# Neural-network predictions

At the ML-r2SCAN meta-GGA level, Na₃Ce₃SnS₈ in R-3m, No. 166 shows an E_form of -1.75 eV atom⁻¹.

According to ML-r2SCAN meta-GGA, Ta5Ti2Cr11Si2 in Cmmm has an E_form of -0.07 eV atom⁻¹.

At the ML-r2SCAN meta-GGA level, Ti₁₁C₄NO₇ in C2, No. 5 shows an E_form of -2.23 eV atom⁻¹.

At the ML-DFT (PBEsol) level, W2OP2F in Cmmm shows an E_form of -1.07 eV atom⁻¹.

According to ML-r2SCAN meta-GGA, Fe6Mo5Ru in Immm has an E_form of 0.15 eV atom⁻¹.

According to ML-r2SCAN meta-GGA, InGe₂Pt₂S in P-42m, No. 111 has an E_form of -0.41 eV atom⁻¹.

According to ML-r2SCAN meta-GGA, Nb₂NSe₂ in P6₃mc, No. 186 has an E_form of -1.07 eV atom⁻¹.

According to ML-r2SCAN+U+rVV10, MoAs2F4 in P-1 has an E_form of -1.83 eV atom⁻¹.